ZrS₃ monolayer on a TiSe₂ electrode; ML-r²SCAN+rVV10; W_ad (unrelaxed) 0.28 J/m2
Cu5 Mg4 Zn1 [P4/mmm, no. 123], Cuᵢ diffusion, path: the easiest; ML-r²SCAN on a learned potential's paths; migration barrier E_m 0.12 eV